Rough figures, taken from calculations and perturbed at random

Calculations on Fe migration by the interstitial mechanism in Y2O3 (Ia-3) (bixbyite, charge +3, unpaired electrons: 5) with approximate r2SCAN yield a kinetic barrier to long-range diffusion (in all three dimensions) of 1.38 eV.